Estimates, from a fitted model

Columns: ML-estimated elastic constant C11 [GPa]; ML-estimated Debye temperature [K]
V₄Cu is 240 417
Rb₂ZrNi₂Ru₂F₁₈ is 60 267
RbBaCl₃ is 42.3 175
Cr0.7W0.3 is 435 484
PrHg₂ is 111 171
TlAs₂ is 60 152
ZnCo₃Cl₈ is 56 207
K₂PdBr₆ is 22.2 142
ZrC₀.₃₇₆Si₀.₅₆₄ is 287 512
Mo₀.₉V₀.₁ is 453 446
Ca₁₂Ga₃Sb₃Pd₂O₂₈ is 186 480
YTlIr is 156 198
cubic Ni₂FeGa (Fm-3m) is 158 320
Y₀.₉₉Ce₀.₀₁ is 75 241
RbMgBr₃ is 35.5 167
KNa3CrSb3O11 is 163 441